# Predictions of a model fitted to DFT for real and hypothetical materials (not simulated directly)

According to an ML model of the study of a defect (r²SCAN, against HSE06's band edges), Ni at the Cu position (NiCu) in KCuMgSnS4 in P31 (remark: further charges may be stable) has an energy of formation of the defect with the Fermi energy at the gap centre, in the growth limit that favours it of 0.54 eV.
At the ML-r²SCAN on a learned potential's paths level, vacancy-mediated O self-diffusion in rutile IrO2 (path: the easiest) shows a migration energy of 3.36 eV.